crystal; space group; system; theory; remark; result
PdFeO2; P63/mmc, #194; -; ML-r²SCAN+U; -; B0 181 GPa
P63/mmc Zr (0001) on P63mc ZnO (11-20); -; -; ML-r²SCAN+rVV10; this method failed a lab check; ideal work of separation (W_sep) 3.47 J/m²
TaN (100)–single-layer WSSe (Se side down) interface; -; -; ML-r²SCAN+rVV10 with HSE06 band edges; this method failed a lab check; Ec − EF at the interface 0.43 eV
AgLiBeSiTe4; Cm; -; ML-r2SCAN; -; r2SCAN-calculated ε_inf 7.62
monolayer phosphorene on VS2; -; -; ML-r²SCAN+rVV10 with HSE06 band edges; this method failed a lab check; Ec − EF at the interface 1.28 eV
Ca2La6Pd3Rh; Pnma; neutral Pd vacancy, Pd-rich; ML-r2SCAN; -; defect formation enthalpy ΔHf 2.09 eV
Ga3Ag2Mg; Amm2, #38; -; ML-r2SCAN; -; predicted band gap 0.00 eV
Al3YN4; Cm, #8; -; ML-r2SCAN; -; Tr(κL)/3 of the isotopically pure material at room temperature (BTE, r2SCAN functional) 26.6 W m⁻¹ K⁻¹
Y3AlGe4; I41/a; (103) surface; ML-r²SCAN+rVV10; -; work function Φ 3.78 eV
Cd2TlMgBaSb3; P1, #1; -; ML-r²SCAN and r²SCAN+rVV10; -; clamped-ion dielectric permittivity ε(∞) 14.9
Te2SeO6; C2/c, #15; -; ML-r²SCAN+U+rVV10; -; predicted band gap 2.84 eV
Be4CdTe5; I-4, #82; Te-site vacancy, in the growth that favours it most; ML-r²SCAN+rVV10 with HSE06 band edges; further charges may be stable; E_form (EF at midgap) 2.30 eV